Crystal	Symmetry	Case	Method	Remark	Result
cerium rhodium boride (CeRhB)	Fm$\bar{3}$m, #225	-	ML-r²SCAN, quasi-harmonic to first order	-	average linear CTE at 300 K (r2SCAN) 7.9 10⁻⁶/K
a-Ga$_2$O$_3$-SiO$_2$-P$_2$O$_5$ (32.4 mol% Ga$_2$O$_3$ and 5.5 mol% P$_2$O$_5$, balance SiO$_2$)	-	-	ML-r²SCAN+rVV10	a learned potential made the glass	gravimetric density 3.27 g/cm3
YSnWO6	Pna21	-	ML-r²SCAN+U	-	estimated band gap 1.60 eV
PtTe$_2$ monolayer contacted by V(100)	-	-	ML-r²SCAN+rVV10	-	unrelaxed work of adhesion 3.69 J m⁻²
CoAlO$_2$(OH)$_2$	Pm, #6	-	ML-HSE06	-	estimated band gap 4.32 eV
Sb$_2$O$_5$ (antimony(V) oxide)	Cmcm, #63	(130) slab	an ML model of the study of adsorption in HSE06+D4 (starting from r²SCAN's structures)	-	adsorption energy E$_{ads}$ of CO calculated using HSE06 with the D4 dispersion correction -0.93 eV
a-Ga$_{0.9}$Ta$_{0.1}$O$_{1.6}$/4H-SiC insulator-semiconductor interface	-	-	ML-r²SCAN with hybrid band edges	a learned potential made the glass; this method failed a lab check	conduction-band offset ΔE$_c$ (Ga$_{0.9}$Ta$_{0.1}$O$_{1.6}$ relative to 4H-SiC) -0.68 eV
tetragonal silver(I,III) oxide(100)	-	from the bulk band edges	ML-r2SCAN	-	VBM depth below vacuum 5.83 eV
a-SiO$_2$-Ta$_2$O$_5$-La$_2$O$_3$ (20.8 mol% Ta$_2$O$_5$ and 18.1 mol% La$_2$O$_3$, balance SiO$_2$)	-	-	an ML model of a learned potential	-	specific mass 5.05 g/cm3
H$_{18}$C$_{11}$N$_4$O$_7$	Pc, #7	-	ML-r²SCAN+rVV10, quasi-harmonic to first order	-	average linear CTE at 300 K (r2SCAN) 20.6 10⁻⁶/K
CuTiVO6	P21	(10-1) surface, from the bulk band edges	ML-r2SCAN	-	VBM depth below vacuum 7.67 eV
a-SnO$_2$-In$_2$O$_3$-ZrO$_2$ (20 mol% ZrO$_2$ and 17.6 mol% In$_2$O$_3$, balance SnO$_2$)	-	-	ML-r²SCAN+rVV10	a learned potential made the glass	formation energy per atom (E$_{form}$) -2.09 eV atom⁻¹
lanthanum iridium silicide (La$_4$IrSi)	P2$_1$/m, #11	-	ML-r²SCAN, from the Fermi surface	-	average plasma frequency ω$_p$ 2.05 eV
monoclinic CuAl(10$\bar{1}$)/rhombohedral Al$_2$O$_3$(0001) stack	-	-	ML-r²SCAN+rVV10	this method failed a lab check	work of separation 1.85 J m⁻²
samarium mercury tungsten oxide (SmHgW$_2$O$_8$)	P$\bar{1}$, #2	-	ML-r2SCAN	4f levels left out	estimated band gap 3.06 eV
a-Si$_{0.6}$Sr$_{0.16}$Ta$_{0.15}$Ti$_{0.09}$O$_{1.32}$N$_{0.4}$	-	-	an ML model of a learned potential	-	specific mass 3.81 g/cm3
Pbcn W2C(010) on R-3m Ge4As2Te7(0001)	-	-	ML-r²SCAN+rVV10 with HSE06 band edges	this method failed a lab check	φ$_{Bn}$ 0.13 eV
Hf$_2$Be$_9$Ni$_2$Sn$_7$Bi$_2$As$_{16}$	P222$_1$, #17	-	ML-r2SCAN	-	hole effective mass m$_h$* 0.41 m_e
strontium lanthanum praseodymium oxide (Sr$_{10}$La$_4$Pr$_6$O$_{25}$)	R$\bar{3}$m, #166	-	ML-r2SCAN	-	hole effective mass m$_h$* 2.52 m_e
I4/mmm In(001) on P63/mmc BN(0001)	-	-	ML-r²SCAN+rVV10 with HSE06 band edges	this method failed a lab check	φ$_{Bn}$ 2.50 eV
In$_{0.5}$Al$_{0.0625}$Ga$_{0.4375}$As/Mg$_{0.6875}$Hg$_{0.3125}$S heterojunction grown on InP(001)	-	-	ML-HSE06 with spin–orbit coupling	this method failed a lab check	hole barrier from In$_{0.5}$Al$_{0.0625}$Ga$_{0.4375}$As into Hg$_{0.3125}$Mg$_{0.6875}$S 1.44 eV
Zn$_4$Te$_3$Se	P$\bar{4}$3m, #215	selenium diffusing interstitially, path: the easiest	ML-r²SCAN+rVV10 on a learned potential's paths	-	diffusion barrier 0.67 eV
Re3Ba on amorphous SiO2	-	-	ML-r2SCAN	a learned potential made the glass; this method failed a lab check	effective gate work function φ$_m$,eff 2.89 eV
Ba$_4$Sr$_4$Ti$_7$SiO$_{24}$	Fdd2, #43	-	ML-r²SCAN+rVV10	-	shear modulus 80 GPa